Estimates, from a fitted model

Columns: ML-estimated incompressibility [gigapascals]; ML-estimated average atomic volume [Å³ per atom]; ML-estimated highest zone-centre phonon frequency [cm⁻¹]
La0.47O4RhSr1.53, 130, 14.0, 690
Mo0.02Zr0.98O2, 180, 11.4, 742
Na3O4, 38, 13.0, 880
Cd2N, 90, 16.5, 372
Si5Fe9, 200, 11.4, 430
CeC, 90, 18.9, 655
Y0.392Er0.588Al0.016Ga0.004VO4, 140, 13.2, 898
TmCsF4, 42, 18.3, 459